Estimates, from a fitted model

Columns: ML-estimated modulus of compression [GPa]; ML-estimated formation enthalpy [eV/atom]; ML-estimated total thermal conductivity [W/(cm K)]
Rb3Al0.2Au6.8, 45 -0.29 0.19
AlCu2Pd, 150 -0.42 1.1
Mo3Ga2.3Te4.7, 40 -0.33 0.040
N2W2O7, 32 -1.3 0.025
RbAlCO4, 42 -2.5 0.019
Zr4TlO10, 170 -3.3 0.028
Rb0.83Fe1.52Co0.2Se2, 24 -0.72 0.014
cubic FeB2O4 (Fd-3m), 190 -2.4 0.09
Mg0.89Fe0.11O, 160 -2.9 0.08
CuAg2, 120 0.04 3.3
NdPt2Ge, 140 -1.0 0.11
Mg0.52Fe0.48O, 160 -2.3 0.08
Zr(TeO4)2, 130 -1.8 0.056
CrOF, 130 -2.7 0.08
As8S7.79Te0.31, 12 -0.16 0.013
Na3TeClO4, 38 -1.8 0.020
Sr7Li6Sn5, 32 -0.59 0.013
Zn2.99Y0.01Sb2, 51 -0.12 0.019
V3Ag9Ge2Te16, 27 -0.18 0.0050
AsOs2, 270 0.05 0.11
BrFZn, 32 -1.9 0.019
BiSeCl, 30 -0.67 0.010
AsP3O9, 31 -2.1 0.024
MnLa2O4, 120 -3.3 0.026
In0.05Cd0.95B, 110 0.06 0.27
Ba3EuMg3H15, 36 -0.51 0.028
BiTe2, 34 -0.11 0.019
HfRuSe2S2, 53 -1.0 0.048
monoclinic Cs2ZrMo3O12 (Cc), 30 -2.4 0.016
Ta0.8W0.2, 220 -0.04 0.46
LiScCr4O8, 190 -2.7 0.054
Sr3P2Se8, 34 -1.2 0.010